Surrogate-model predictions for real and hypothetical materials (not calculations)

According to ML-r²SCAN+rVV10 with HSE06 band edges, a TiN(001) coating on MgWO4(010) has a Schottky barrier Φn of 0.3 eV.

At the ML-r²SCAN+rVV10 with HSE06 band edges level, a Nb(110) coating on Li-terminated LiAlO2(101) shows a Schottky barrier Φn of 1.7 eV.

According to ML-r²SCAN+rVV10 with HSE06 band edges, a Cr(110) coating on YF3(001) has a Schottky barrier Φn of 3.6 eV.

At the ML-r²SCAN+rVV10 with HSE06 band edges level, an Ag(001) coating on ZnGa2O4(001) shows a Schottky barrier Φn of 1.0 eV.

At the ML-r²SCAN+rVV10 with HSE06 band edges level, a CuZn(110) coating on CaMoO4(001) shows a Schottky barrier Φn of 0.6 eV.

According to ML-r²SCAN+rVV10 with HSE06 band edges, a CuAu(101) coating on Y2SiO5(001) has a Schottky barrier Φn of 3.7 eV.

At the ML-r²SCAN+rVV10 with HSE06 band edges level, an AgMg(110) coating on NaCl(001) shows a Schottky barrier Φn of 2.4 eV.

According to ML-r²SCAN+rVV10 with HSE06 band edges, a Rh(001) coating on 4H-structured SiC(11−20) has a Schottky barrier Φn of 1.8 eV.